| crystal | method | remark | work of separation [J/m2] |
|---|---|---|---|
| BaNiF6 (11-20) on YTaO4 (001) | ML-r2SCAN+rVV10 | this method failed a lab check | 0.8 |